Predictions of a model fitted to DFT for real and hypothetical materials

According to ML-DD-RSH-CAM, V_S in Cu2HgSiSe2S2 in Fmm2, No. 42 (remark: further charges may be stable) has an E_CBM - E(0/-1) of 0.12 eV.
At the ML-r2SCAN+rVV10 with HSE06 band edges level, F_Se in CuFeRh4Se8 in F-43m, No. 216 (remark: further charges may be stable) shows an E_CBM - E(0/-1) of 0.10 eV.
According to ML-DD-RSH-CAM, Zr on Y's site in YZnPO in R-3m (remark: further charges may be stable) has an E_CBM - E(0/-1) of 0.43 eV.
At the ML-DD-RSH-CAM level, Sb_Te in Rb2Te3 in Pnma, No. 62 (remark: further charges may be stable) shows an E_CBM - E(0/-1) of 0.48 eV.
At the ML-r2SCAN+rVV10 with HSE06 band edges level, N_S in AgLiTeS3 in P21/m, No. 11 (remark: further charges may be stable) shows an E_CBM - E(0/-1) of 1.34 eV.
According to ML-hybrid DFT (HSE06), Sb_Na in RbNa4SbO5 in P-1, No. 2 (remark: further charges may be stable) has an E_CBM - E(0/-1) of 0.50 eV.
According to ML-r2SCAN+rVV10 with HSE06 band edges, Mg_Sc in Sc2GeSe4 in Fd-3m, No. 227 (remark: further charges may be stable) has an E_CBM - E(0/-1) of 1.14 eV.
At the ML-DD-RSH-CAM level, F_O in NaCa2Si3O8(OH) in P-1, No. 2 (remark: further charges may be stable) shows an E_CBM - E(0/-1) of 2.13 eV.